Machine-learning estimates, not calculations

## zinc-blende GaP, interstitial Mn atoms in the +3 charge state
surrogate r2SCAN results
migration barrier: 1 eV

## ZnTe (space group F-43m), B_Zn-Fe_Zn complex
estimated HSE06 results
binding energy for E_F pinned at the valence band's top: 0.05 eV

## GaSb, F on interstitial sites [-1], zinc-blende
ML-HSE06 results
rate-limiting migration barrier: 0.92 eV

## wurtzite AlN (space group P63mc), Mo at an Al site beside an In_Al substitution
surrogate HSE06 results
remark: shallow levels aren't counted
0/-1 level below the conduction band minimum: 0.99 eV

## α-quartz SiO2, C_int with charge -2
ML-estimated HSE06 results
diffusion barrier: 2 eV

## c-In2O3, Be on In's site next to Zn on In's site
estimated HSE06 results
remark: shallow levels aren't counted
transition level above valence band (+1/0): 0.89 eV

## β-Si3N4, interstitial C and one Sr atom in place of a host Si atom side by side
ML-estimated HSE06 results
remark: shallow levels aren't counted
+1/0 charge-state transition energy above the VBM: 1.07 eV

## wurtzite GaN, nearest-neighbor pair of a missing gallium atom and tantalum replacing a gallium atom
ML-HSE06 results
binding energy evaluated at the conduction band's bottom: 2.53 eV

## 3C-SiC, complex of Y replacing a Si atom and interstitial Co
surrogate HSE06 results
binding energy (Fermi level at mid-gap): 1.11 eV

## HfO2, B interstitial in charge state +1, polar orthorhombic
ML-estimated HSE06 results
energy barrier for diffusion (excluding formation): 1.2 eV

## monoclinic ZrO2 (space group P2_1/c, #14), Zr-site vacancy next to the vanadium interstitial
ML-hybrid DFT (HSE06) results
association energy for Fermi level at the host's own trapped hole's level (positive = bound): 1.93 eV

## GeO2 (space group P42/mnm), -5 state of Fe_Ge bound to a nearest-neighbour Ge vacancy, rutile
estimated HSE06 results
hopping barrier for long-range diffusion: 2.41 eV